These calculated values have been blurred a little, so none is exact

Q: What does approximate HSE06 give for Ta at a Hf site beside Mg on the Hf site in HfZrO4 (Pc) (an ordered alloy) (remark: some electrons of Mg_Hf–Ta_Hf(-5) may be the host's own; Mg_Hf–Ta_Hf(-5) may not be converged)?
A: The position of the -2/-5 level above the VBM is 5.43 eV.